Estimates, from a fitted model

Columns: ML-estimated energy of formation [eV/at.]; ML-estimated fusion temperature [K]; ML-estimated Debye θ [kelvin]; ML-estimated highest phonon frequency [cm^-1]; ML-estimated shear modulus [GPa]
SmGaO₃: -3.09 2025 513 684 92
ZnPb: 0.00 527 118 117 9.6
LaPTe (space group No. 62): -1.42 1688 257 322 33.5
MgH₈I₂O₄: -1.14 579 232 3193 8.7
Sr₆CaMoW₂O₁₆: -2.91 1938 389 899 54
CoH₈MoO₈: -1.25 600 386 3023 17.3
Cs2In10MoS18: -0.84 1243 216 414 18.4
SeB₄: -0.27 2019 751 1166 115